Crystal; Space group; System; Theory; Ionization potential [eV]
Na6Li2Cd8Po9Se3; No. 82; (101) face; ML-r2SCAN+rVV10; 4.7
C17H14ClNO2; No. 2; (01-1) face; ML-DFT (r2SCAN); 5.4
Tl2NpSnS4; No. 10; (001) face; ML-r2SCAN+rVV10; 4.2
TaAcO4; No. 141; (100) face; ML-DFT (r2SCAN); 6.8
Cs2HfO3; No. 63; (110) face; ML-r2SCAN+rVV10; 3.2
Zn2SiC2; No. 186; (10-10) face; ML-DFT (r2SCAN); 4.1
SnO2 (tin dioxide); No. 227; (111) face; ML-DFT (r2SCAN); 7.2
CdTi2O5; No. 63; (110) face; ML-DFT (r2SCAN); 6.7